Rough figures, taken from calculations and perturbed at random

approximate HSE06 run on HfZrO4 (Pc), Ta on Hf's site next to interstitial H, an ordered alloy finished: reaction energy gain for Ta_Hf(-1) + H_i(-1) → Ta_Hf–H_i(-2) = 0.31 eV